{"formula": "Ir(111) bonded to Sc2O3(110) (bixbyite structure)", "xc": "ML-r2SCAN+rVV10 with HSE06 band edges", "Ec − EF at the interface [eV]": 2.77}
{"formula": "Rh(111) bonded to Li2O(111) (antifluorite structure)", "xc": "ML-r2SCAN+rVV10 with HSE06 band edges", "Ec − EF at the interface [eV]": 5.14}
{"formula": "Cd(0001) on InTaO4(010) (wolframite structure)", "xc": "ML-r2SCAN+rVV10 with HSE06 band edges", "Ec − EF at the interface [eV]": 1.85}
{"formula": "Cu(111) on In2O3(01−12) (corundum structure)", "xc": "ML-r2SCAN+rVV10 with HSE06 band edges", "Ec − EF at the interface [eV]": -0.03}
{"formula": "Ir(111) on Hf-ended SrHfO3(101) (orthorhombic perovskite structure)", "xc": "ML-r2SCAN+rVV10 with HSE06 band edges", "Ec − EF at the interface [eV]": 3.20}
{"formula": "Pt3Sn(111) on Sn-ended CaSnO3(010) (orthorhombic perovskite structure)", "xc": "ML-r2SCAN+rVV10 with HSE06 band edges", "Ec − EF at the interface [eV]": 1.89}
{"formula": "Cu(001) bonded to TiO2(101) (anatase structure)", "xc": "ML-r2SCAN+rVV10 with HSE06 band edges", "Ec − EF at the interface [eV]": 0.13}
{"formula": "Al3Sc(111) bonded to Ti-ended CaTiO3(010) (orthorhombic perovskite structure)", "xc": "ML-r2SCAN+rVV10 with HSE06 band edges", "Ec − EF at the interface [eV]": 0.20}
{"formula": "Fe(110) bonded to AlPO4(10−12) (berlinite structure)", "xc": "ML-r2SCAN+rVV10 with HSE06 band edges", "Ec − EF at the interface [eV]": 2.87}
{"formula": "Pt(111) bonded to TiO2(110) (rutile structure)", "xc": "ML-r2SCAN+rVV10 with HSE06 band edges", "Ec − EF at the interface [eV]": 0.74}
{"formula": "Bi(0001) on PbWO4(101) (scheelite structure)", "xc": "ML-r2SCAN+rVV10 with HSE06 band edges", "Ec − EF at the interface [eV]": 2.06}
{"formula": "Cu(111) bonded to PbWO4(001) (scheelite structure)", "xc": "ML-r2SCAN+rVV10 with HSE06 band edges", "Ec − EF at the interface [eV]": 1.38}